Values estimated by a neural network for possibly hypothetical materials.

ML-r2SCAN+rVV10 gives Sc₁₀Ga₃Sb₈S₆ (Ia3̄) a highest phonon frequency ω_max of 332 cm-1.

ML-r2SCAN+rVV10 predicts that Sr₃FeN₃ (P2₁/c) has a highest phonon frequency ω_max of 702 cm-1.

ML-r2SCAN predicts that Mn2ZnCu4HgTe8 (I-42m) has a highest phonon frequency ω_max of 208 cm-1.

ML-r2SCAN gives BaHf₂Al₉ (Pn3̄m) a highest phonon frequency ω_max of 355 cm-1.